Q: What does ML-r²SCAN give for SrScGa4 [P6/mmm]?
A: The predicted band-gap energy is 0.00 eV.

Task: estimate the ML-r²SCAN result for the (105) face of MgRa2Zn2 [No. 139].
Answer: E_surf 0.46 J m-2

Task: estimate the ML-r²SCAN result for an isolated Si solute atom in bcc molybdenum.
Answer: solution enthalpy referenced to the pure solute element -0.54 eV

Q: What does ML-HSE give for an O dopant on a Sb site (O_Sb) in CaIr2Sb2 [No. 154] (remark: further charges may be stable)?
A: The trap level E_t − E_v (0/-) is 0.12 eV.

Task: estimate the ML-r²SCAN result for CuCd2AlTe4 [I-42m].
Answer: predicted band-gap energy 1.24 eV

Task: estimate the ML-r²SCAN result for the Cl impurity in Co at T = 550 K.
Answer: free energy change per solute atom on segregation from the bulk to grain boundaries -1.25 eV

Task: estimate the ML-r2SCAN with HSE06 band edges result for a S interstitial (S_i) in carbon bisulfide [No. 61] (under the most favorable growth conditions for the defect) (remark: further charges may be stable).
Answer: midgap formation energy 0.77 eV

Task: estimate the ML-r2SCAN+rVV10 with HSE06 band edges result for a Fe (110) coating on layered boron nitride-structured BN (0001).
Answer: Schottky barrier to the conduction band 2.75 eV

Q: What does ML-r²SCAN give for a single Sr ↔ Pd site swap in Sr4Bi4Pd2Au [No. 63] (charge: 0)?
A: The formation energy of a close antisite pair is 2.57 eV.

Q: What does ML-r²SCAN give for the (0001) face of KPrCd2S4 [No. 164] (from the bulk band edges) (remark: 4f levels left out)?
A: The valence band maximum below the vacuum level is 2.90 eV.

Q: What does ML-r²SCAN give for the (10-11) surface of Li3ScMg4 [R-3m]?
A: The work function is 3.21 eV.

Task: estimate the ML-r2SCAN+rVV10 result for Ga2Ag3Ge3Bi3S16 [No. 2] (remark: without LO-TO splitting).
Answer: maximum zone-center phonon frequency (no LO-TO splitting) 426 cm^-1

Q: What does ML-r2SCAN+rVV10 give for the (102) face of CuPb2GaSe4 [No. 121]?
A: The valence band maximum below the vacuum level is 4.90 eV.

Q: What does ML-HSE give for a S interstitial (S_i) in PbZn26S27 [No. 216] (remark: further charges may be stable)?
A: The trap level E_t − E_v (+/0) is 0.20 eV.

Task: estimate the ML model of a dielectric-dependent hybrid+SOC result for the junction between BaSnO3 and CaSnO3, strained to KTaO3 (001) (remark: this method failed a lab check).
Answer: E_v(BaSnO3) - E_v(CaSnO3) 0.16 eV

Task: estimate the ML-r2SCAN+rVV10 result for a TiN (001) coating on YF3 (010) (remark: this method failed a lab check).
Answer: reversible work per unit area to separate the interface into two free surfaces 0.51 J m-2

Q: What does ML-r2SCAN+rVV10 give for CuP4S3Br [Cmce]?
A: The valence-band hole effective mass is 1.92 m_e.

Q: What does ML-r2SCAN+rVV10 with HSE06 band edges give for Pm-3n V3Ge(100) on I4/mmm La2O2Te(103) (remark: this method failed a lab check)?
A: The Schottky barrier to the conduction band is 0.98 eV.

Task: estimate the ML-r2SCAN+rVV10 result for Cs2MgS3 [No. 12].
Answer: predicted band-gap energy 2.41 eV

Q: What does ML-r²SCAN give for the (100) face of ordered Sc0.5Ga0.5N [No. 33]?
A: The valence band maximum below the vacuum level is 4.43 eV.

Q: What does ML-r²SCAN give for InAl4As5 [Imm2]?
A: The E_f is -0.56 eV per atom.

Task: estimate the ML-r2SCAN with HSE06 band edges result for the Mg vacancy (V_Mg) in ordered Mg0.2Zn0.8Se [No. 156] (remark: further charges may be stable).
Answer: trap level E_t − E_v (0/-) 0.69 eV

Q: What does ML-r2SCAN+rVV10 give for the (031) face of PtHf2 [No. 71]?
A: The work function is 4.05 eV.

Q: What does ML-HSE06+SOC give for Al0.8125Ga0.1875P0.375Sb0.625/Al0.5625Ga0.4375As0.375Sb0.625 on GaSb(001) (remark: this method failed a lab check)?
A: The E_v(Al0.8125Ga0.1875P0.375Sb0.625) - E_v(Al0.5625Ga0.4375As0.375Sb0.625) is -0.13 eV.